Surrogate-model predictions

surrogate r2SCAN meta-GGA gives interstitial bromine (Br$_{i}$) diffusion in β-silicon nitride (space group P6$_3$/m) (triply positive) a migration barrier of 0.5 eV. ML-r2SCAN meta-GGA gives interstitial phosphorus (P$_{i}$) diffusion in zinc-blende ZnTe (space group F$\bar{4}$3m) (singly negative) a migration barrier of 0.65 eV. ML-estimated r2SCAN meta-GGA predicts that the indium–vacancy pair moving on the silicon sublattice in orthorhombic nickel monosilicide (space group Pnma) has a migration barrier of 2.02 eV. surrogate r2SCAN meta-GGA gives interstitial calcium (Ca$_{i}$) diffusion in zinc-blende gallium phosphide (space group F$\bar{4}$3m) (doubly positive) a migration barrier of 1.46 eV. ML-predicted r2SCAN meta-GGA gives interstitial chromium (Cr$_{i}$) diffusion in α-quartz silica (space group P3$_2$21) (triply positive) a migration barrier of 0.48 eV. ML-HSE06 hybrid DFT gives N migration by the vacancy mechanism in AlAs (space group F-43m) (zinc-blende, on As's site, paired with a vacancy of As, charge +1) a migration barrier of 2.74 eV. surrogate HSE06 hybrid DFT gives B migration by the interstitial mechanism in WSe2 (space group P63/mmc) (bulk 2H, charge +3) a migration barrier of 1.09 eV. estimated r2SCAN meta-GGA gives the arsenic–vacancy pair moving on the carbon sublattice in 4H-silicon carbide (space group P6$_3$mc) (net charge 0) a migration barrier of 4.02 eV.